Estimated by a model fitted to DFT

surrogate HSE06 predicts that the F-N pair (F_i–N_i) in diamond (C) (remark: shallow levels aren't counted) has a transition level above valence band (0/-1) of 3.03 eV.
surrogate HSE06 gives the In-Ti pair (In_B–Ti_B) in h-BN (P63/mmc, #194) (remark: shallow levels aren't counted) a transition level above valence band (-1/-2) of 5.28 eV.
ML-estimated HSE06 gives the P-Na pair (P_N–Na_i) in wurtzite AlN (remark: shallow levels aren't counted) a transition level above valence band (+1/-1) of 5.34 eV.
ML-HSE06 predicts that the Al-Lu pair (Al_Y–Lu_Y) in cubic Y2O3 (remark: shallow levels aren't counted) has a transition level above valence band (-1/-2) of 5.55 eV.
estimated HSE06 predicts that Be on Zn's site next to interstitial Co in wurtzite ZnO (P63mc) (remark: shallow levels aren't counted) has a transition level above valence band (+3/+2) of 0.46 eV.
estimated HSE06 gives the P-Ru pair (P_C–Ru_Si) in 4H-SiC (P63mc, #186) (remark: shallow levels aren't counted) a transition level above valence band (0/-1) of 3.04 eV.
estimated HSE06 gives Al on Ti's site next to Be on Ti's site in anatase TiO2 (I41/amd) (remark: shallow levels aren't counted) a transition level above valence band (-1/-3) of 1.48 eV.
estimated HSE06 gives the As-La pair (As_O–La_Al) in theta-Al2O3 (C2/m, #12) (remark: shallow levels aren't counted) a transition level above valence band (+2/+1) of 1.55 eV.
ML-estimated HSE06 gives the K-P pair (K_Si–P_N) in Si2N2O (Cmc21, #36) (remark: shallow levels aren't counted) a transition level above valence band (-1/-2) of 3.39 eV.
ML-HSE06 gives P on Ga's site next to a vacancy of Sb in zinc-blende GaSb (F-43m) (remark: shallow levels aren't counted) a transition level above valence band (+1/0) of 0.44 eV.
ML-predicted HSE06 predicts that the Se-F pair (Se_Si–F_i) in Si-I (remark: shallow levels aren't counted) has a transition level above valence band (+1/0) of 1.11 eV.
estimated HSE06 predicts that the Ti-Ti pair (Ti_W–Ti_W) in 2H-WSe2 (remark: shallow levels aren't counted) has a transition level above valence band (-2/-3) of 1.29 eV.
estimated HSE06 predicts that the Mg-Cu pair (Mg_Hf–Cu_i) in o-HfO2 (Pca21, #29) (remark: shallow levels aren't counted) has a transition level above valence band (0/-1) of 2.96 eV.
ML-predicted HSE06 predicts that the Cu-Mg pair (Cu_Sn–Mg_Sn) in rutile SnO2 (P42/mnm, #136) (remark: shallow levels aren't counted) has a transition level above valence band (-1/-2) of 1.61 eV.
estimated HSE06 gives the Ta-vacancy pair (Ta_Ga–V_Ga) in wurtzite GaN (P63mc, #186) (remark: shallow levels aren't counted) a transition level above valence band (0/-1) of 1.52 eV.
surrogate HSE06 gives the Li-Lu pair (Li_Ga–Lu_Ga) in beta-Ga2O3 (C2/m, #12) (remark: shallow levels aren't counted) a transition level above valence band (0/-1) of 1.53 eV.
ML-HSE06 predicts that the B-Zr pair (B_La–Zr_La) in A-type La2O3 (remark: shallow levels aren't counted) has a transition level above valence band (+2/+1) of 0.65 eV.
ML-estimated HSE06 predicts that the Sc-F pair (Sc_Zn–F_i) in InGaZnO4 (P2/m, #10) (atomically ordered alloy) (remark: shallow levels aren't counted) has a transition level above valence band (+2/+1) of 0.01 eV.
ML-predicted HSE06 predicts that Ba on In's site next to Zn on In's site in zinc-blende InP (F-43m) (remark: shallow levels aren't counted) has a transition level above valence band (0/-1) of 0.49 eV.
ML-estimated HSE06 predicts that C on O's site next to Ga on O's site in alpha-quartz SiO2 (P3221) (remark: shallow levels aren't counted) has a transition level above valence band (+3/+2) of 1 eV.
estimated HSE06 predicts that the F-Cu pair (F_O–Cu_i) in monoclinic ZrO2 (remark: shallow levels aren't counted) has a transition level above valence band (-1/-2) of 5.17 eV.
ML-estimated HSE06 predicts that the Ge-F pair (Ge_Zr–F_i) in HfZrO4 (Pc, #7) (atomically ordered alloy) (remark: shallow levels aren't counted) has a transition level above valence band (0/-1) of 1.3 eV.
ML-estimated HSE06 predicts that Cu on B's site next to Zn on B's site in cubic BAs (F-43m) (remark: shallow levels aren't counted) has a transition level above valence band (-1/-2) of 0.9 eV.
ML-predicted HSE06 predicts that the Cr-Na pair (Cr_i–Na_i) in beta-Si3N4 (remark: shallow levels aren't counted) has a transition level above valence band (+2/+1) of 2.62 eV.
estimated HSE06 gives F on O's site next to interstitial Li in MgO (Fm-3m) (remark: shallow levels aren't counted) a transition level above valence band (+2/0) of 6.13 eV.
ML-HSE06 gives the S-Si pair (S_O–Si_Be) in bromellite (BeO) (remark: shallow levels aren't counted) a transition level above valence band (-2/-4) of 9.32 eV.
ML-estimated HSE06 gives the Be-C pair (Be_W–C_S) in 2H-WS2 (P63/mmc, #194) (remark: shallow levels aren't counted) a transition level above valence band (-1/-2) of 0.86 eV.
ML-estimated HSE06 gives the Mo-Y pair (Mo_Si–Y_Si) in HfSiO4 (I41/amd, #141) (remark: shallow levels aren't counted) a transition level above valence band (+3/+2) of 0.11 eV.
ML-estimated HSE06 gives Al on Si's site next to Cu on Si's site in zinc-blende SiGe (F-43m) (an ordered alloy) (remark: shallow levels aren't counted) a transition level above valence band (-1/-2) of 0.45 eV.